# Values estimated by a neural network for real and hypothetical materials (not calculations)

rhombohedral GeSiAs in R-3m
functional: ML-HSE06
predicted least direct gap: 0.9 eV

orthorhombic Al3GdSe6 in Ibam
functional: ML-HSE06
predicted least direct gap: 2.8 eV